1L-Bi<sub>2</sub>Se<sub>3</sub> supported on PdTe<sub>2</sub> by ML-r2SCAN+rVV10 => unrelaxed W<sub>sep</sub> 0.3 J/m²
CaMg<sub>2</sub>ScInO<sub>6</sub> [No. 4] by ML-DFT-r2SCAN => m<sub>h</sub>* 3.0 m_0
a-Hf<sub>0.72</sub>W<sub>0.28</sub>O<sub>0.912</sub>N<sub>0.912</sub> by ML-r2SCAN+rVV10 (remark: a learned potential made the glass) => energy of formation -2.3 eV/atom
Ac<sub>2</sub>YN<sub>3</sub> [No. 225] by ML-GW (G₀W₀@HSE06) => estimated bandgap energy 0.9 eV
C<sub>4</sub>H<sub>3</sub>O<sub>2</sub>N<sub>2</sub>I [No. 4], neutral oxygen monovacancy, under oxygen-rich conditions by ML-DFT-r2SCAN => formation energy 2.0 eV
TiNb<sub>3</sub>Te<sub>2</sub>C<sub>6</sub> [No. 8] by ML-DFT-r2SCAN => estimated bandgap energy 0.0 eV
amorphous 83SiO<sub>2</sub>-17Bi<sub>2</sub>O<sub>3</sub> (mol%) by ML-r2SCAN with HSE06's shift (remark: a learned potential made the glass; this method failed a lab check) => estimated Tauc band gap 4.6 eV
CaFe2O4-type strontium yttrium oxide, lanthanum substituting for strontium, Δμ at the growth limit of lowest defect ΔH<sub>f</sub> by ML-r2SCAN with HSE06 band edges (remark: further charges may be stable) => defect formation enthalpy with the Fermi energy at midgap -1.5 eV
Ti<sub>4</sub>Mn<sub>4</sub>Cr<sub>3</sub>FeC<sub>4</sub> [No. 129], (103) slab by ML-DFT-PBEsol => E<sub>vac</sub> − E<sub>F</sub> 4.2 eV
amorphous Ni74Ta26 oxynitride with 12% N by ML-r2SCAN+rVV10 (remark: a learned potential made the glass) => energy of formation -1.9 eV/atom
sodium zirconium arsenate [No. 167], vanadium substituting for zirconium by ML-DFT-HSE06 (remark: further charges may be stable) => charge-state transition level (0/-) referenced to the VBM 3.0 eV
CuGeAsI<sub>4</sub>Cl<sub>5</sub> [No. 4] by ML-r2SCAN+rVV10 => effective mass of electrons 8 m_0
amorphous Sb12Si10As4Se74 by ML-DFT-HSE06 (remark: a learned potential made the glass) => estimated band gap excluding tail states 2.0 eV
BaV<sub>3</sub>O<sub>8</sub> [No. 2] by ML-DFT-HSE06 => ε<sub>∞</sub> 4.3
germanium phosphide [No. 15] by ML-DFT-r2SCAN => estimated bandgap energy 1.0 eV
AlLu<sub>3</sub>O<sub>6</sub> [No. 36], (110) slab by ML-DFT-r2SCAN => E<sub>vac</sub> − E<sub>VBM</sub> 5.5 eV
Ba<sub>2</sub>Au<sub>6</sub>InGe [No. 12], (010) slab by ML-DFT-r2SCAN => E<sub>vac</sub> − E<sub>F</sub> 3.6 eV
InTi<sub>4</sub>N<sub>3</sub> [No. 194], neutral indium monovacancy, under indium-rich conditions by ML-DFT-r2SCAN => formation energy 2.1 eV
Sr3(PO4)2 [R-3m] by ML-DFT-r2SCAN => mean linear CTE at room temperature 15 10⁻⁶/K
MnIr [No. 123], (001) slab by ML-DFT-r2SCAN => E<sub>vac</sub> − E<sub>F</sub> 4.1 eV
boron trioxide [No. 81] by ML-DFT-PBEsol => shear modulus 133 GPa
Al(001) on a WC-terminated W<sub>2</sub>C(110) (ζ-Fe2N type) substrate by ML-r2SCAN+rVV10 (remark: this method failed a lab check) => ideal work of separation 3.6 J/m²
Na<sub>2</sub>Fe(SeO<sub>3</sub>)<sub>2</sub> [No. 166] by ML-r2SCAN+U => formation energy per atom -1.4 eV/atom
Co<sub>12</sub>Pd<sub>3</sub>Al [No. 123], (114) slab by ML-DFT-r2SCAN => γ<sub>surf</sub> 2.0 J/m²
PbTe(100) with an Ag(110) overlayer by ML-r2SCAN+rVV10 with HSE06 band edges (remark: this method failed a lab check) => Schottky barrier Φ<sub>n</sub> -0.3 eV
CdZn11Ga4S16Cl4 [P-4] by ML-DFT-HSE06 => estimated bandgap energy 3.3 eV
stack of two MgB<sub>2</sub>Se<sub>6</sub> monolayers by ML-r2SCAN+rVV10 (remark: this method failed a lab check) => W<sub>sep</sub> 0.26 J/m²
AuInTe<sub>2</sub> [No. 121] by ML-r2SCAN+rVV10 => m<sub>h</sub>* 0.6 m_0
amorphous Al<sub>2</sub>O<sub>3</sub> with a crystalline PdRu metal gate by ML-DFT-r2SCAN (remark: a learned potential made the glass; this method failed a lab check) => effective work function of the metal on the dielectric 5.0 eV
Rb<sub>2</sub>Hf<sub>6</sub>N<sub>9</sub> [No. 148] by ML-DFT-HSE06 => estimated bandgap energy 0.0 eV
amorphous Si56Fe44 oxynitride with 20% N by ML-r2SCAN+rVV10 (remark: a learned potential made the glass) => gravimetric density 3.4 g/cm³
F<sub>2</sub>Ge<sub>2</sub>O<sub>3</sub> [No. 150], (10-11) slab by ML-DFT-r2SCAN => E<sub>vac</sub> − E<sub>VBM</sub> 8.7 eV